{"formula": "KNaCu3O4", "sg": "C2/m", "case": "(201) surface", "xc": "ML-r2SCAN+U", "E_vac − E_VBM [eV]": 3.41}